orthorhombic BaZn<sub>5</sub>Ge<sub>2</sub> in Immm; ML-r2SCAN; universal anisotropic index: 0.4
cubic Y<sub>7</sub>Al in Fm-3m; ML-r2SCAN; universal anisotropic index: 0.8